Surrogate-model predictions for possibly hypothetical materials.

Calculations on C18H15Cl2NO3 in P-1 with ML-r2SCAN+rVV10 yield a bulk elastic modulus of 12.8 GPa.

Calculations on a (001) slab of HfMnRhZr in P4mm with ML-DFT (r2SCAN) yield a work function Φ of 3.72 eV.

With ML-r2SCAN+rVV10, we obtain for amorphous Si–N–H (64 at.% Si, 9 at.% N and 27 at.% H, density 2.388 g/cm³) (remark: a learned potential made the glass) a formation energy of 0.07 eV per atom.

With ML-DFT (r2SCAN), we obtain for the Be5Au/InAlAs2(001) contact an interfacial energy γ of 0.93 J/m2.

With ML-DFT (r2SCAN), we obtain for GaN4NbZn2 in Pmn21 (T = 300 K) a lattice contribution to thermal conductivity in the isotopically pure limit of 41 W m-1 K-1.

Calculations on a-Al0.5Zn0.5O0.91N0.23/4H-SiC with ML-r2SCAN with hybrid band edges (remark: a learned potential made the glass; this method failed a lab check) yield a conduction band discontinuity (Al0.5Zn0.5O0.91N0.23 relative to 4H-SiC) of -0.62 eV.

With ML-r2SCAN+rVV10, we obtain for monolayer α-In2Se3 (octahedral In down)/Co(0001) an ideal work of separation (unrelaxed) of 2.21 J/m2.

Calculations on Ag18Au5Pb12Sn5 in P3m1 with ML-DFT (r2SCAN) yield a resistivity ρ at 300 K of 38.1 μΩ cm.

With ML-RPBE, we obtain for the (100) surface of Rh5GeSi2 in Pbam a RPBE-calculated carbon adsorption energy ΔE_C* of 2.66 eV.

Calculations on amorphous Zn0.64Ga0.2In0.16O1.18 with ML-r2SCAN+rVV10 (remark: a learned potential made the glass) yield a density (d) of 5.72 g cm⁻³.

Calculations on O diffusion via vacancies in columbite magnesium niobate (ion charge: -2, path: the easiest) with ML-r2SCAN+U on a learned potential's paths yield an Em of 1.02 eV.

Calculations on Ba3OSi in Pnma (T = 300 K) with ML-r2SCAN+rVV10 yield a lattice contribution to thermal conductivity in the isotopically pure limit of 1.45 W m-1 K-1.

With ML-r2SCAN+U+rVV10, we obtain for a (0001) slab of B3Ba3O9V in R-3 a VBM depth below vacuum of 2.79 eV.

Calculations on Rb14TlOs3F27 in P4/mbm with ML-DFT (r2SCAN) yield an electron effective mass m* of 32 m0.

With ML-DFT (r2SCAN), we obtain for Ag8Al12Ni16Zn11Zr in P-3m1 a shear modulus of 45.2 GPa.

With ML-r2SCAN+rVV10, we obtain for amorphous Ge15Sb28Se47Te10 (remark: a learned potential made the glass) a formation energy of -0.13 eV per atom.